{"formula": "Zn(0001)/Pt2Si(112)", "xc": "ML-r2SCAN+rVV10", "remark": "this method failed a lab check", "interface separation energy [J m⁻²]": 2.1}
{"formula": "Sc2FeCuO6", "sg": "Amm2", "xc": "ML-DFT-r2SCAN", "remark": "without LO-TO splitting", "highest phonon wavenumber at q = 0 (without LO–TO splitting) [1/cm]": 666}
{"formula": "cubic LaSb(100) on top of hexagonal WC(10-10)", "xc": "ML-r2SCAN+rVV10", "remark": "this method failed a lab check", "work of separation per unit area [J m⁻²]": 1.9}
{"formula": "Na4In", "sg": "R-3m", "xc": "ML-DFT-r2SCAN", "room-temperature resistivity [uOhm cm]": 21}
{"formula": "FeLiCs2F6", "sg": "R-3m", "xc": "ML-HSE06+D3", "ΔH_f [eV per atom]": -2.9}
{"formula": "InIr4Ge3 (001) surface", "sg": "Pm", "xc": "ML-DFT-r2SCAN", "H adsorption energy (r2SCAN) [eV]": -0.8}
{"formula": "tetragonal YSi2(001) on an orthorhombic BaTiO3(010) substrate", "xc": "ML-r2SCAN+rVV10 with HSE06 band edges", "remark": "this method failed a lab check", "electron injection barrier [eV]": 0.1}
{"formula": "ZnCu2SiTe4", "sg": "Pc", "case": "missing Cu atom (v_{Cu})", "xc": "ML-DD-RSH-CAM", "remark": "further charges may be stable", "acceptor ionization energy (0/−) [eV]": 0.0}
{"formula": "CrMnF5", "sg": "P-1", "xc": "ML-r2SCAN+U", "remark": "without LO-TO splitting", "highest phonon wavenumber at q = 0 (without LO–TO splitting) [1/cm]": 609}
{"formula": "CrGa3Te6", "sg": "Cm", "case": "As dopant on a Te site (As_{Te})", "xc": "ML-r2SCAN+rVV10 with HSE06 band edges", "remark": "further charges may be stable", "charge-state transition level (+/0) referenced to the VBM [eV]": 0.0}
{"formula": "Ti3ZrHf2B8", "sg": "P4/mmm", "xc": "ML-DFT-r2SCAN", "estimated band gap [eV]": 0.0}
{"formula": "NbYBa4Si2Ge2O16", "sg": "C2/c", "case": "pair of Si_Nb and Nb_Si antisite defects, charge: 0", "xc": "ML-r2SCAN+U", "total energy change on exchanging the positions of two nearby atoms [eV]": 1.9}
{"formula": "Sb2Se3 (diantimony triselenide)", "sg": "C2/m", "case": "neutral missing Sb atom (v_{Sb}), under antimony-rich conditions", "xc": "ML-r2SCAN+rVV10", "E_form [eV]": 1.7}
{"formula": "SnMg2SiAs4", "sg": "I-4", "case": "pair of Si_Sn and Sn_Si antisite defects, charge: 0", "xc": "ML-r2SCAN+rVV10", "total energy change on exchanging the positions of two nearby atoms [eV]": 0.1}
{"formula": "junction between SrTiO3 and BiGaxSc1−xO3 (x = 0.25) on a (001) SrTiO3 substrate", "xc": "an ML model of a dielectric-dependent hybrid + SOC", "remark": "this method failed a lab check", "conduction band lineup (second layer measured from the first layer) [eV]": 0.8}
{"formula": "CdKSb", "sg": "P4/nmm", "case": "Tm dopant on a Cd site (Tm_{Cd}), defect formation energy minimized over growth conditions", "xc": "ML-r2SCAN+rVV10 with HSE06 band edges", "remark": "further charges may be stable", "formation energy (E_F = E_g/2) [eV]": 0.4}
{"formula": "junction between CaSnxTi1−xO3 (x = 0.25) and KNbO3 on a (001) PbHf0.25Ti0.75O3 substrate", "xc": "an ML model of a dielectric-dependent hybrid + SOC", "remark": "this method failed a lab check", "conduction band lineup (second layer measured from the first layer) [eV]": -1.0}
{"formula": "Pt8Cr2Mo", "sg": "C2/m", "xc": "ML-DFT-r2SCAN", "estimated band gap [eV]": 0.0}
{"formula": "bilayer NbNi2Te3", "xc": "ML-r2SCAN+rVV10", "remark": "this method failed a lab check", "separation energy per unit area [J m⁻²]": 0.36}
{"formula": "Zr(0001)/AlF3(11−20)", "xc": "ML-r2SCAN+rVV10 with HSE06 band edges", "electron injection barrier [eV]": 3.0}
{"formula": "Al3MgSiP5", "sg": "Imm2", "xc": "ML-r2SCAN+rVV10", "electron effective mass [m₀]": 0.4}
{"formula": "SbAs (antimony arsenide)", "sg": "R-3m", "xc": "ML-DFT-r2SCAN", "plasma frequency [eV]": 2.2}
{"formula": "GaAlLuGdB2O9", "sg": "Pm", "xc": "ML-DFT-HSE06", "estimated band gap [eV]": 6.3}
{"formula": "Sc2Zr4HfC5", "sg": "P-3m1", "xc": "ML-DFT-r2SCAN", "room-temperature resistivity [uOhm cm]": 29}